{"formula": "cubic BaO (100)/cubic LaP (100) stack", "xc": "ML-r2SCAN+rVV10 with HSE06 band edges", "VBO (BaO − LaP) [eV]": -2.3}
{"formula": "TiCu2Al on GaN (10-10)", "xc": "ML-r2SCAN with HSE06 band edges", "remark": "this method failed a lab check", "Schottky barrier Φ_n [eV]": 0.7}
{"formula": "PrRu2Si2", "sg": "P4/nmm", "xc": "ML-DFT-r2SCAN", "bulk resistivity at room temperature [μΩ-cm]": 37}
{"formula": "amorphous Mo44Fe37Si19 oxide", "xc": "ML-r2SCAN+rVV10", "remark": "a learned potential made the glass", "mass density (ρ) [g/cc]": 4.3}
{"formula": "Cl18Cr2Cs2Mg4Ni", "sg": "P4_1", "xc": "ML-DFT-HSE06", "high-frequency dielectric constant": 3.0}
{"formula": "Nb2V4Co3C3", "sg": "C2/c", "xc": "ML-DFT-r2SCAN", "bulk elastic modulus [GPa]": 225}
{"formula": "Ce6Cu4Ni2P17", "sg": "I-43m", "xc": "ML-DFT-r2SCAN", "modulus of rigidity (G) [GPa]": 64}
{"formula": "Mo3Ti4V4", "sg": "C2/m", "xc": "ML-DFT-r2SCAN", "predicted band-gap energy [eV]": 0.0}
{"formula": "AgTaO3/BiAl0.75Sc0.25O3 heterostructure grown on BiAl0.75Sc0.25O3(001)", "xc": "an ML model of a dielectric-dependent hybrid+SOC", "remark": "this method failed a lab check", "CBO (BiAl0.75Sc0.25O3 − AgTaO3) [eV]": 0.2}
{"formula": "In5KRh4", "sg": "P4/nmm", "xc": "ML-DFT-r2SCAN", "plasma frequency [eV]": 3.4}
{"formula": "Be2CoSc", "sg": "P4/nmm", "case": "Vac_Be^{0}, Be-rich conditions", "xc": "ML-DFT-r2SCAN", "formation energy E_f [eV]": 1.3}
{"formula": "Ac3AlS4Te2", "sg": "R-3m", "case": "temperature: 300", "xc": "ML-DFT-r2SCAN", "isotropic average of the lattice thermal conductivity tensor at 300 K without isotopic disorder (phonon Boltzmann equation, r2SCAN meta-GGA) [W/m-K]": 1.7}
{"formula": "CuGe9Yb10", "sg": "Cc", "case": "(110) surface plane", "xc": "ML-DFT-r2SCAN", "surface energy γ [J m-2]": 1.0}
{"formula": "ErPt3 on 6H-SiC (0001)", "xc": "ML-DFT-r2SCAN", "interfacial energy γ [J m-2]": 1.1}
{"formula": "Bi5O12Y3", "sg": "I-43m", "xc": "ML-DFT-r2SCAN", "remark": "without LO-TO splitting", "highest Γ-point phonon frequency [1/cm]": 644}
{"formula": "Fd-3m C(100) on Pnma YCuS2(001), fit 2", "xc": "ML-r2SCAN+rVV10 with HSE06 band edges", "VBO (C − YCuS2) [eV]": 0.1}
{"formula": "Ca2O13Si3Y3", "sg": "P6_3/m", "case": "(11-20) surface plane", "xc": "ML-DFT-PBEsol", "surface energy γ [J m-2]": 1.0}
{"formula": "amorphous Pb45La29Nb16Ni10 oxide", "xc": "ML-DFT-r2SCAN", "remark": "a learned potential made the glass", "zero-frequency dielectric constant": 22}
{"formula": "GdNaSe2", "sg": "P212121", "case": "(011) surface, from the bulk band edges", "xc": "ML-DFT-HSE06", "IP [eV]": 5.5}
{"formula": "Al0.25Ga0.75As/Al0.4375Ga0.5625As0.625P0.375 on GaAs(001)", "xc": "ML-HSE06+SOC", "remark": "this method failed a lab check", "VBO (Al0.25Ga0.75As − Al0.4375Ga0.5625As0.625P0.375) [eV]": 0.2}
{"formula": "Ga5Ir4Rh", "sg": "P4/mmm", "case": "(113) surface plane", "xc": "ML-DFT-r2SCAN", "work function φ [eV]": 4.9}
{"formula": "Ba2MnO7Si2", "sg": "R-3", "xc": "ML-r2SCAN+U", "modulus of rigidity (G) [GPa]": 38}
{"formula": "Tl (0001) on a V-terminated V3Si (111) substrate", "xc": "ML-r2SCAN+rVV10", "remark": "this method failed a lab check", "ideal work of separation (W_sep) [J m-2]": 1.9}
{"formula": "RbNbMo2Se6", "sg": "P-62m", "case": "(11-21) surface", "xc": "ML-r2SCAN+rVV10", "surface energy γ [J m-2]": 0.8}